Within ML-HSE, CsLaMnS3 (Cmcm) is found to have an estimated band gap Eg of 3.20 eV.

Within ML-HSE, Hf1 Li2 S4 Tl2 (C2/m, #12) is found to have an estimated band gap Eg of 1.73 eV.

Within ML-HSE, Bi1 Ge1 O2 (P1, #1) is found to have an estimated band gap Eg of 0.03 eV.

Within ML-HSE, ZnCu8H12C8O5 (P1, #1) is found to have an estimated band gap Eg of 2.58 eV.

Ba5 O2 Sb2 (Ima2, #46) was studied in ML-HSE, where its estimated band gap Eg equals 1.74 eV.

Within ML-HSE, Au2 Rh1 Zn3 (P4/mmm, #123) is found to have an estimated band gap Eg of 0.00 eV.

Ir5 S8 Tl1 (P-1, #2) was studied in ML-HSE, where its estimated band gap Eg equals 1.37 eV.

double perovskite Ca2WMnO6 was studied in ML-HSE, where its estimated band gap Eg equals 3.00 eV.

Y2Ga3Sb9O20 (Cm) was studied in ML-GW (G₀W₀@r²SCAN), where its estimated band gap Eg equals 4.00 eV.

Within ML-HSE, Al2 Bi1 Ga1 S6 (P21/m, #11) is found to have an estimated band gap Eg of 3.02 eV.

Within ML-HSE, As1 S4 Sc4 (I4/m, #87) is found to have an estimated band gap Eg of 0.00 eV.

Within ML-G0W0 with spin-orbit coupling, Hg1 S1 Se1 Zn1 (R3m, #160) is found to have an estimated band gap Eg of 0.99 eV.